According to ML-HSE06 hybrid DFT, Cd5Cr2Fe8Ga6Te28 (space group P1) has an estimated bandgap energy of 1.05 eV.
According to ML-HSEsol, Sr₂Si₃Ge₄N₈ (space group P3̄m1) has an estimated bandgap energy of 2.00 eV.